Machine-learning estimates, not calculations

Crystal & Space group & Case & Method & Result \\
\hline
4H-SiC & P63mc & N on Si's site next to interstitial H & ML-predicted HSE & pairing energy for ($\mathrm{N_{Si}}$-$\mathrm{H_{i}}$)$^{0}$ formed from $\mathrm{N_{Si}}^{+}$ + $\mathrm{H_{i}}^{-}$ (positive if bound) 2.37 eV \\
Ge & - & Zn–Sn complex ($\mathrm{Zn_{Ge}}$–$\mathrm{Sn_{Ge}}$) & estimated HSE & pairing energy for ($\mathrm{Sn_{Ge}}$-$\mathrm{Zn_{Ge}}$)$^{-}$ formed from $\mathrm{Sn_{Ge}}^{0}$ + $\mathrm{Zn_{Ge}}^{2-}$ + h⁺ (positive if bound) 0.1 eV \\
rhombohedral perovskite LaAlO$_3$ & - & Sr–Re complex ($\mathrm{Sr_{La}}$–$\mathrm{Re_{La}}$) & ML-estimated HSE & pairing energy for ($\mathrm{Re_{La}}$-$\mathrm{Sr_{La}}$)$^{2+}$ formed from $\mathrm{Re_{La}}^{3+}$ + $\mathrm{Sr_{La}}^{-}$ (positive if bound) 0.47 eV \\
monoclinic ZrO$_2$ & P2$_1$/c & Hf–Cl complex ($\mathrm{Hf_{Zr}}$–$\mathrm{Cl_{O}}$) & ML-HSE & pairing energy for ($\mathrm{Cl_{O}}$-$\mathrm{Hf_{Zr}}$)$^{+}$ formed from $\mathrm{Cl_{O}}^{+}$ + $\mathrm{Hf_{Zr}}^{0}$ (positive if bound) 0 eV \\